# Estimates from a network trained on simulations (not calculations)

We ran ML-r2SCAN meta-GGA on a (01-18)-oriented Lu3HfN4 surface [R-3m, #166] and found that its surface energy is 1.42 J/m2.